Fe3Sn [P4_2/mnm, tetragonal] by ML-r2SCAN meta-GGA (remark: without LO-TO splitting) => top zone-centre optical mode 276 cm-1
Tl5Ir3O14 [R-3m, rhombohedral] by ML-r2SCAN meta-GGA => ħω_p 1.38 eV
CuZn2Sb2 [P-3m1, trigonal] by ML-r2SCAN meta-GGA => ħω_p 5.25 eV
Sc2Pt4Ga3 [P1] by ML-r2SCAN meta-GGA => incompressibility 150 GPa